CdPbGeO5 (space group C2/c)
functional: ML-r2SCAN + SOC
valence-band linear Rashba/Dresselhaus spin-splitting coefficient: 0.0000 eV Å

Rb2PdRh2O6 (space group C2/m)
functional: ML-r2SCAN + SOC
valence-band linear Rashba/Dresselhaus spin-splitting coefficient: 0.0000 eV Å

CaSO4 (space group I41/a)
functional: ML-r2SCAN + SOC
valence-band linear Rashba/Dresselhaus spin-splitting coefficient: 0.0000 eV Å

Cs3RbY3TlSe8 (space group C2/m)
functional: ML-r2SCAN + SOC
valence-band linear Rashba/Dresselhaus spin-splitting coefficient: 0.0000 eV Å

Cs3LaNb2O8 (space group P-3m1)
functional: ML-r2SCAN + SOC
valence-band linear Rashba/Dresselhaus spin-splitting coefficient: 0.0000 eV Å

RbNbTeO6 (space group P-31c)
functional: ML-r2SCAN + SOC
valence-band linear Rashba/Dresselhaus spin-splitting coefficient: 0.0000 eV Å

C8H18N3S3V (space group P21)
functional: ML-r2SCAN + SOC
valence-band linear Rashba/Dresselhaus spin-splitting coefficient: 0.0777 eV Å

SrAlF5 (space group P21/c)
functional: ML-r2SCAN + SOC
valence-band linear Rashba/Dresselhaus spin-splitting coefficient: 0.0000 eV Å